Machine-learning estimates, not calculations

Within estimated HSE06, the Ti_Hf-Be_i complex in polar orthorhombic HfO2 is found to have a binding energy for Ti_Hf(-2) + Be_i(0) → Ti_Hf–Be_i(-2) of 0.44 eV.